Ti9Ga4Si4 (space group C2/m); ML-DFT-r2SCAN; ΔEf: -0.66 eV atom⁻¹